This document contains no calculations or measurements, only machine-learned estimates of what each named method would give. Some random noise has been added.

The neutral-pair binding energy (positive when the pair is more stable than its separate neutral parts) that ML-HSE06 assigns to Si containing one W atom in an interstitial position and substitutional Sn as nearest neighbours is 0.18 eV.
In the case of the Bi3V cluster in germanium with the N interstitial attached, the sequential binding energy (energy with which the preformed neutral cluster holds one further neutral interstitial) from ML-HSE06 is 1.9 eV.
The ML-HSE06 value of the defect-defect binding energy for the Y vacancy with Ba substituting for Y as its nearest neighbour in Y2O3 (Ia-3) (remark: all defects neutral) is -1.56 eV.
The bulk-to-interface transfer energy (dopant energy at the best interface site minus that in the semiconductor) for a single C atom replacing Ge at the interface of LaSi2 (ThSi2 type) on Ge(001) (remark: an idealized interface), according to ML-r2SCAN, is about -1.3 eV.
Result for an interstitial N atom at the interface of Si(001) with an overlayer of amorphous Ga0.9Al0.1O1.5 (remark: an idealized interface; a learned potential made the glass), ML-r2SCAN level, interface segregation energy (referenced to the dopant inside the semiconductor, negative if the best interface site attracts it): -1.3 eV.
The entry for the AgMg(110)/MoB2(10-14) (rhombohedral MoB2 structure) interface after the addition of 2.1 atoms of B per square nanometre (remark: this method has passed no lab check, and failed one on pairs that react) records the ML-r2SCAN+rVV10 work of adhesion (energy per area to part the interface into relaxed surfaces, leaving the impurity where the energy is lower) as 2.6 J/m².
Based on ML-HSE06, the neutral-pair binding energy for the nearest-neighbour configuration of interstitial Al and an extra Zn atom between lattice sites in Ge (Fd-3m) is estimated at 1.41 eV.
Within ML-HSE06, the binding energy (neutral pair relative to its separate neutral parts, positive if bound) for one Cl atom in place of a host N atom as a nearest neighbour of the Mo_i defect in wurtzite GaN comes to about 0.9 eV.
